ML-DFT (r2SCAN) predicts that La3Rh9Sn3Ga2 (P-62m) has a predicted E<sub>g</sub> of 0.0 eV.

ML-r2SCAN+rVV10 predicts that triclinic VTaO<sub>5</sub> (P-1, no. 2) has a predicted E<sub>g</sub> of 2.3 eV.